Estimates for ideal, clean interfaces

{"compound": "cubic YPd3 (100)/cubic CoGa (110) junction", "method": "estimated r2SCAN+rVV10", "work of separation (WoS) [J/m²]": 3.2}
{"compound": "cubic YP (100)/tetragonal Cu2HgSiTe4 (001) junction", "method": "estimated r2SCAN+rVV10", "remark": "this method failed a lab check: work of separation", "work of separation (WoS) [J/m²]": 0.7}
{"compound": "cubic ZrN (100)/hexagonal Ta2GaC (0001) junction", "method": "estimated r2SCAN+rVV10", "work of separation (WoS) [J/m²]": 2.8}
{"compound": "R-3m PdCoO2(01-12) on I4/mcm Ni2B(101)", "method": "estimated r2SCAN+rVV10", "work of separation (WoS) [J/m²]": 2.6}
{"compound": "orthorhombic Nb2C (100)/orthorhombic SrCO3 (001) junction", "method": "estimated r2SCAN+rVV10", "remark": "this method failed a lab check: work of separation", "work of separation (WoS) [J/m²]": 1.9}
{"compound": "La (111)–LaB6 (111) interface", "method": "estimated r2SCAN+rVV10", "remark": "this method has passed no lab check, and failed one on pairs that react", "interfacial cleavage energy [J/m²]": 1.9}
{"compound": "cubic HfW2 (111)/trigonal MgO2H2 (0001) junction", "method": "estimated r2SCAN+rVV10", "remark": "this method failed a lab check: work of separation", "work of separation (WoS) [J/m²]": 1.4}
{"compound": "Rh(001) on TaC(001) (rock salt structure)", "method": "estimated r2SCAN+rVV10", "remark": "this method has passed no lab check, and failed one on pairs that react", "interfacial cleavage energy [J/m²]": 4.1}
{"compound": "P-3m1 PtSe2(0001) on P-4m2 HgCdTe2(100) [zincblende (110)]", "method": "estimated r2SCAN+rVV10", "remark": "this method failed a lab check: work of separation", "work of separation (WoS) [J/m²]": 0.3}
{"compound": "cubic Sc3InN (111)/body-centered cubic Nb (100) junction", "method": "estimated r2SCAN+rVV10", "work of separation (WoS) [J/m²]": 2.9}
{"compound": "tetragonal NbP (103)/B2 PrHg (110) junction", "method": "estimated r2SCAN+rVV10", "work of separation (WoS) [J/m²]": 2.1}
{"compound": "orthorhombic TiGe2 (010)/hexagonal TiB2 (0001) junction", "method": "estimated r2SCAN+rVV10", "work of separation (WoS) [J/m²]": 4.5}
{"compound": "Pnnm Pd2B(101) on P63/mmc K3P(10-10)", "method": "estimated r2SCAN+rVV10", "remark": "this method failed a lab check: work of separation", "work of separation (WoS) [J/m²]": 1.1}
{"compound": "Cmcm YGe(001) on Pm-3m TlCl(100)", "method": "estimated r2SCAN+rVV10", "remark": "this method failed a lab check: work of separation", "work of separation (WoS) [J/m²]": 0.9}
{"compound": "rhombohedral perovskite LaCuO3 (10-14)/tetragonal Hf3Te2 (001) junction", "method": "estimated r2SCAN+rVV10", "work of separation (WoS) [J/m²]": 1.4}
{"compound": "Fm-3m Fe3Si(110) on Pm-3m Ca3SnO(110)", "method": "estimated r2SCAN+rVV10", "remark": "this method failed a lab check: work of separation", "work of separation (WoS) [J/m²]": 1.3}